Within ML-r²SCAN+rVV10, BaYCuAl in R3m is found to have a width of the photon-energy range with hyperbolic dispersion of 0.000 eV.
tetragonal SrCo2B2 in No. 139 was studied in ML-r²SCAN, where its width of the photon-energy range with hyperbolic dispersion equals 0.000 eV.
Within ML-r²SCAN, trigonal MgAlInNi4Pd4 in No. 156 is found to have a width of the photon-energy range with hyperbolic dispersion of 0.000 eV.
tetragonal Ir2AuBe2 in No. 139 was studied in ML-r²SCAN, where its width of the photon-energy range with hyperbolic dispersion equals 0.002 eV.
Within ML-r²SCAN, orthorhombic Ni6IrZn5 in No. 71 is found to have a width of the photon-energy range with hyperbolic dispersion of 0.000 eV.
tetragonal Ca3VMg4 in No. 123 was studied in ML-r²SCAN, where its width of the photon-energy range with hyperbolic dispersion equals 0.000 eV.
Ba2NiAgP2 in P-6m2 was studied in ML-r²SCAN+rVV10, where its width of the photon-energy range with hyperbolic dispersion equals 0.301 eV.
Within ML-r²SCAN, monoclinic PdGeAs in No. 14 is found to have a width of the photon-energy range with hyperbolic dispersion of 0.000 eV.
Within ML-r²SCAN, tetragonal PRhMgSn2 in No. 129 is found to have a width of the photon-energy range with hyperbolic dispersion of 0.001 eV.
orthorhombic VCr2Pt8 in No. 71 was studied in ML-r²SCAN, where its width of the photon-energy range with hyperbolic dispersion equals 0.000 eV.
Within ML-r²SCAN, hexagonal La2Pd2AsBi in No. 187 is found to have a width of the photon-energy range with hyperbolic dispersion of 0.000 eV.
Within ML-r²SCAN, tetragonal Mg3Ti24Cu10Si3 in No. 123 is found to have a width of the photon-energy range with hyperbolic dispersion of 0.000 eV.
Within ML-r²SCAN+rVV10, monoclinic Ba2NbSb2 in No. 12 is found to have a width of the photon-energy range with hyperbolic dispersion of 0.001 eV.
orthorhombic SrPtZn6 in No. 69 was studied in ML-r²SCAN, where its width of the photon-energy range with hyperbolic dispersion equals 0.000 eV.
Within ML-r²SCAN, orthorhombic InRh3Ge2 in No. 74 is found to have a width of the photon-energy range with hyperbolic dispersion of 0.000 eV.
Within ML-r²SCAN, trigonal Pt3Mg4 in No. 156 is found to have a width of the photon-energy range with hyperbolic dispersion of 0.000 eV.
orthorhombic LaNiAl3 in No. 62 was studied in ML-r²SCAN, where its width of the photon-energy range with hyperbolic dispersion equals 0.000 eV.
Within ML-r²SCAN, tetragonal LaHf8ZrRu5W5 in No. 123 is found to have a width of the photon-energy range with hyperbolic dispersion of 0.000 eV.
orthorhombic Dy2B4C in No. 71 was studied in ML-r²SCAN, where its width of the photon-energy range with hyperbolic dispersion equals 0.000 eV.
Within ML-r²SCAN, tetragonal Sr3Gd2Ti6C2O8 in No. 139 is found to have a width of the photon-energy range with hyperbolic dispersion of 0.222 eV.
trigonal Nb8ZnCd3In3Ru9 in No. 150 was studied in ML-r²SCAN, where its width of the photon-energy range with hyperbolic dispersion equals 0.000 eV.
orthorhombic Ti2Au4Rh5 in No. 69 was studied in ML-r²SCAN, where its width of the photon-energy range with hyperbolic dispersion equals 0.000 eV.
orthorhombic Sr3In11 in No. 71 was studied in ML-r²SCAN, where its width of the photon-energy range with hyperbolic dispersion equals 0.000 eV.
Within ML-r²SCAN, orthorhombic Nb5B6 in No. 65 is found to have a width of the photon-energy range with hyperbolic dispersion of 0.000 eV.
orthorhombic Ca4Mg2Zn5Ir2 in No. 25 was studied in ML-r²SCAN, where its width of the photon-energy range with hyperbolic dispersion equals 0.000 eV.
Within ML-r²SCAN, orthorhombic CaO2Ag10 in No. 69 is found to have a width of the photon-energy range with hyperbolic dispersion of 0.000 eV.
orthorhombic Mg8RhGa2 in No. 71 was studied in ML-r²SCAN, where its width of the photon-energy range with hyperbolic dispersion equals 0.000 eV.
hexagonal In4Si4W5Au5 in No. 193 was studied in ML-r²SCAN, where its width of the photon-energy range with hyperbolic dispersion equals 0.000 eV.
orthorhombic SrLa2Fe4Ge4 in No. 71 was studied in ML-r²SCAN, where its width of the photon-energy range with hyperbolic dispersion equals 0.000 eV.
Within ML-r²SCAN, Ba2CuGe7 in P-4m2 is found to have a width of the photon-energy range with hyperbolic dispersion of 0.070 eV.
Within ML-r²SCAN, Zn3Au4 in R-3 is found to have a width of the photon-energy range with hyperbolic dispersion of 0.000 eV.
Zr4Zn4In3W6 in P63/mmc was studied in ML-r²SCAN, where its width of the photon-energy range with hyperbolic dispersion equals 0.000 eV.